Neural-network predictions for materials that may not exist (not simulated directly)

Zr$_3$Sn electrode on a-ZrO$_2$ by ML-r2SCAN (remark: a learned potential made the glass; this method failed a lab check) → Φ$_m$,eff 3.69 eV
InTa2 (space group P63/mmc), (0001) surface by ML-r2SCAN → work function 4.20 eV
(100) SnSeNH surface (space group Pnma) by ML-r2SCAN+rVV10 → IP 5.39 eV
amorphous Sc37Si33Ta30 oxynitride with 30% N by ML-HSE06 (remark: a learned potential made the glass) → estimated bandgap energy with band tails included 3.75 eV
PbSe (100)/CsS (101) heterojunction by ML-r2SCAN+rVV10 with HSE06 band edges → ΔE$_v$ (film relative to the substrate) 0.66 eV
CdTe (001)/TiPt$_3$ interface by ML-r2SCAN → interface energy 0.96 J m-2
Zn$_3$MgSr$_2$Ge$_4$ (space group P$\bar{4}$m2) by ML-r2SCAN → estimated bandgap 0.00 eV
PtIrThY (space group Fmm2) by ML-r2SCAN → bulk modulus B 121 GPa